To the reader: each result here is what a machine-learned model estimates the named functional would give, not a calculation or measurement. Some random noise has been added.

Question: For Tl(0001) bonded to rock salt-type KBr(001) with 9.4 atoms of Mn per square nanometre in between (remark: this method failed a lab check: a work of adhesion's change between two substrates), what is the relaxed separation energy per unit area in surrogate r2SCAN+rVV10? Answer: 0.3 J/m2.
Surrogate HSE06 binding energy (cost of moving the two defects far apart, all species neutral) for substitutional Cl on the O site as a nearest neighbour of one Ta atom in place of a host Si atom in ZrSiO4: 1.3 eV.
If surrogate r2SCAN is used for a layer of Cu(111) on a substrate of TiSi-ended Ti5Si3(10-11) (Mn5Si3 structure) with F at 0.43 monolayer coverage sandwiched between them (remark: not checked against measurements), the resulting relaxed adhesion energy (work per area to split the interface, minimized over which surface keeps the impurity) is about 0.6 J/m2.
Here the association energy (energy released on pairing, with all species neutral) for the 1NN complex of an adsorbed Ru atom with an extra Cu atom on the monolayer in monolayer WSe2 is given by surrogate HSE06 as about 2.8 eV.
When the C-on-Si substitution placed at the MoB (relaxed from COD 9008953)-on-SiGe(001) interface (remark: an idealized interface) is treated with surrogate r2SCAN, the bulk-to-interface segregation energy is about -0.9 eV.
Here the pairwise binding energy for the first-neighbour pair formed by the Li_Ga substitutional defect and Al substituting for Ga in β-Ga2O3 (remark: all defects neutral) is given by surrogate HSE06 as 0.44 eV.
